Estimates, from a fitted model

For each compound: ML-estimated band gap [electronvolts]; ML-estimated ε_∞
Hf0.7Ti0.3S3 is 1.6 7.5
I4/mcm Tl1.2Sn2.8PbTe3 is 0.17 23.5
CsHf3Zn3F20 is 8.3 2.07
AgSn0.81Bi0.19Se2 is 0.58 16.5
AlSb0.2As0.8 is 1.8 8.6
SbPbS3 is 1.4 10.9
K4(HfSe5)3 is 1.9 6.4
K0.02Rb1.98TeCl6 is 2.5 3.55